ML estimates for possibly hypothetical materials:

1. trigonal As1 Bi2 Ge2 P1 Se2 [P3m1, no. 156]: ML-DFT (r2SCAN) predicted band gap 0.00 eV